Surrogate-model predictions

Q: What does estimated HSE06 give for the As-on-Si substitution and O on the Si sublattice on neighbouring sites in 4H-SiC (remark: shallow levels aren't counted)?
A: The ε(0/-1) above the valence band maximum is 2.54 eV.

Q: What does surrogate r2SCAN give for Mn interstitial carrying total charge +2 in Al2O3 (corundum)?
A: The activation energy for migration is 3.51 eV.